Machine-learning estimates, not calculations

A nearest-neighbor pair of a Zn_Si substitution and S in place of one C atom in 4H-SiC was studied in ML-predicted HSE06 (remark: shallow levels aren't counted), where its ε(+1/0) above the valence band maximum equals 0.14 eV.

Within estimated HSE06, the first-neighbour pair formed by one Mo atom in place of a host Hf atom and C on the O sublattice in monoclinic HfO2 (remark: shallow levels aren't counted) is found to have a transition level above valence band (+4/+3) of 2.32 eV.